Estimates, from a fitted model

Columns: ML-estimated band-gap energy [eV]; ML-estimated bulk modulus [gigapascals]; ML-estimated total thermal conductivity [W/(m K)]
BiPd₀.₂Co₀.₈VO₅: 1.6 66 1.6
zinc gadolinium gallium telluride (Zn₂GdGaTe₅): 1.1 37.3 1.1
calcium titanium nickel oxide (CaTi₄Ni₃O₁₂): 2.2 206 2.9
K3NaSn3S8: 2.7 19.7 1.0
magnesium beryllium telluride (Mg₀.₁Be₀.₉Te): 2.9 61 17
lithium calcium gallium fluoride (LiCaGaF₆): 10.3 63 3.7
KMgTe6As5: 1.1 24.8 0.64
Cd₈Al₁₀B₁₂O₄₁: 5.1 153 4.7
cadmium zinc oxide (Cd₀.₄Zn₀.₆O): 2.7 127 12
Ag₀.₀₁Bi₂Se₂S₀.₉O₀.₁: 0.51 44.1 0.69
GePt₂O₄: 1.9 231 16
AgH₂C₂S₂N₁.₉O₀.₁Cl: 3.3 13.6 1.0
magnesium manganese oxide (MgMnO₂): 4.3 159 9
Cu1.75Ag0.25ZnSnSe4: 1.0 59 2.3
GaO0.94Sb0.06: 3.0 110 8
NbSN: 1.4 154 9
strontium magnesium antimonide (Sr₂MgSb₂): 1.2 34.7 1.1
I4/mmm Sr2ZnO2Br2: 3.5 51 1.8
Ga4Mn3Pb3S15: 2.1 38.0 1.3
Li₁.₃Zn₀.₅Ge₀.₇Ga₀.₅N₃: 3.1 119 6.7
sodium cadmium phosphide (NaCdP): 1.1 46.3 2.4
rubidium mercury gallium selenide (RbHg₄Ga₅Se₁₂): 1.8 32.6 0.69
GaAs₀.₁Sb₀.₉: 0.65 58 12
P213 NaEu3HO4: 1.7 73 2.2
ScIn(AsSe₃)₂: 1.2 32.0 0.9
KSb₂Se₄: 1.3 20.0 0.76
Cu₂ZnSn₀.₂Ge₀.₈S₄: 2.0 81 3.1
cesium rubidium telluride (Cs₁.₆Rb₀.₄Te): 3.3 11.2 0.71
Na2CdO2: 2.9 66 4.7
PbS₀.₈Se₀.₂ (Fm-3m, cubic): 0.34 53 1.5
barium thallium selenide (Ba₃Tl₂Se₄) (C2/c, monoclinic): 2.1 31.3 0.76
InSiS3: 2.4 36.0 1.6